Estimates for ideal, clean interfaces

R-3c Ti2O3(11-20) on P-62m TaN(11-20) by ML-estimated r2SCAN+rVV10 → work of separation W_sep 2.73 J/m^2
Ca(001) on ZrN(001) (rock salt structure) by ML-estimated r2SCAN+rVV10 (remark: this method has passed no lab check, and failed one on pairs that react) → work of separation W_sep 1.3 J/m^2
Fm-3m NbC(100) on Fm-3m ZrO2(111) by ML-estimated r2SCAN+rVV10 (remark: this method failed a lab check: work of separation) → work of separation W_sep 1.24 J/m^2
Cmcm TiSi2(001) on Fm-3m Co2FeAl(111) by ML-estimated r2SCAN+rVV10 → work of separation W_sep 4.26 J/m^2